Surrogate-model predictions

Calculations on tetragonal Mo5Ge3 (100) grown on cubic ErSb (100) with ML-r2SCAN+rVV10 yield a work of separation of 1.7 J/m². Calculations on spinel MgSc2S4 (100) grown on cubic Rb2O (100) with ML-r2SCAN+rVV10 yield a work of separation of 0.8 J/m². With ML-r2SCAN+rVV10, we obtain for Pnma Ni2Ge(100) on P63/mmc Ti(10-10) a work of separation of 4.1 J/m². With ML-r2SCAN+rVV10, we obtain for Fm-3m Cu(100) on Cmc21 Ge2ON2(010) (remark: this method failed a lab check: work of separation) a work of separation of 2 J/m².